# Neural-network predictions for possibly hypothetical materials (not calculations)

ordered YGa0.5Al1.5 [R-3m], (02-21) surface; ML-DFT (r2SCAN); vacuum work function: 3.59 eV
PtK2As4Se8 [P-1], (010) surface; ML-r²SCAN+rVV10; surface formation energy: 0.25 J/m²